orthorhombic Ag5SiO4 in Pnnm, No. 58
functional: ML-HSE
estimated band gap Eg: 1.48 eV

Im-3m W(110) on Fm-3m K2Te(111)
functional: ML-r²SCAN+rVV10 with HSE06 band edges
remark: this method failed a lab check
electron barrier height: 0.37 eV

hexagonal SiC in P6_3mc, No. 186, N substitutional on C
functional: an ML model of the study of a defect (r²SCAN+rVV10, against HSE06's band edges)
remark: further charges may be stable
mid-gap defect formation energy in the most favourable chemical-potential limit: 0.17 eV

trigonal RhCrTeO6 in P-31c, No. 163
functional: ML-r²SCAN+U
K0: 196 GPa